Surrogate-model predictions

bulk 2H-MoS2, aluminum on the molybdenum site next to substitutional nitrogen on the sulfur sublattice / ML-estimated HSE06 / E_B (neutral): 0.43 eV
m-HfO2, N on the O sublattice immediately neighbouring N on the O sublattice / estimated HSE06 / binding energy (positive if they attract) (N_O(-1) + N_O(+2) → N_O–N_O(+1)): 2.34 eV
zinc-blende ZnS, Ga at a site normally held by Zn paired with the Nb_Zn substitutional defect at nearest-neighbour distance / ML-predicted HSE06 / binding energy of the neutral pair: 0.73 eV
α-Al2O3, nearest-neighbor pair of a vacant O site and a Fe_Al substitution / estimated HSE06 / fixed-charge binding energy for Fe_Al(+1) + v_O(+2) → Fe_Al–v_O(+3): -0.53 eV
3C-SiC, first-neighbour pair formed by Ge substituting for C and the P-on-Si substitution / estimated HSE06 / binding energy at E_F = the valence band's top: 0.19 eV
bulk hexagonal BN, O substituting for N as a nearest neighbour of W occupying one B site / ML-HSE06 / binding energy with the Fermi level at mid-gap: 0.4 eV
β-Ga2O3, complex of Hf at a Ga site and a Ni atom at an interstitial site / ML-predicted HSE06 / binding energy (positive if they attract) (Hf_Ga(+1) + Ni_i(0) → Hf_Ga–Ni_i(+1)): 0.05 eV
wurtzite AlN, Li on Al's site next to Mn on Al's site / estimated HSE06 / binding energy for E_F pinned at the conduction band's bottom: -1.06 eV